## BeGeN2 in I-42d, at 300 K
ML-r2SCAN meta-GGA results
50% thermal conductivity accumulation frequency: 118 cm-1

## Mg2Ni2Ta2O9 in P-3c1, at 300 K
ML-r2SCAN+U results
50% thermal conductivity accumulation frequency: 60.5 cm-1

## CsCdTe2 in P21/c, at 300 K
ML-r2SCAN+rVV10 results
50% thermal conductivity accumulation frequency: 18.5 cm-1

## Ba2PtSbO6 in C2/m, at 300 K
ML-r2SCAN meta-GGA results
50% thermal conductivity accumulation frequency: 53.4 cm-1